These calculated values have been blurred a little, so none is exact

Task: estimate the approximate HSE06 result for N on O's site next to Si on Hf's site in HfO2 (space group Pca21) (remark: N_O–Si_Hf(+5) has rearranged away from the named sites; N_O–Si_Hf(+5) may not be converged; N_O–Si_Hf(+4) has rearranged away from the named sites).
Answer: (5+/4+) level relative to the valence band maximum 1.24 eV